Estimates for ideal, clean interfaces

ML-estimated r2SCAN+rVV10 gives a cubic ScPt₃(111)/cubic V₃Ge(111) junction a W_sep of 4.15 J/m2.

ML-estimated r2SCAN+rVV10 gives a body-centered cubic vanadium(100)/NaCl-type lithium iodide (100) junction (remark: this method failed a lab check: work of separation) a W_sep of 0.65 J/m2.

ML-estimated r2SCAN+rVV10 predicts that an orthorhombic scandium monosilicide (010)/cubic barium telluride (100) junction (remark: this method failed a lab check: work of separation) has a W_sep of 0.64 J/m2.

ML-estimated r2SCAN+rVV10 gives Fm-3m AcH2(111) on Cmcm TiSi2(010) a W_sep of 2.1 J/m2.

ML-estimated r2SCAN+rVV10 gives a B32 LiGa(111)/fcc copper(110) junction a W_sep of 2 J/m2.

ML-estimated r2SCAN+rVV10 predicts that P-3m1 Sc2C(01-11) on P-3m1 Sm2O2Se(01-11) (remark: this method failed a lab check: work of separation) has a W_sep of 2.22 J/m2.

ML-estimated r2SCAN+rVV10 predicts that a wurtzite-stannite Cu₂HgSiSe₄(010)/rhombohedral cadmium chloride (0001) junction has a W_sep of 0.23 J/m2.

ML-estimated r2SCAN+rVV10 gives a hexagonal vanadium phosphide (101̄0)/cubic LuNiSb(100) junction (remark: this method failed a lab check: work of separation) a W_sep of 2.43 J/m2.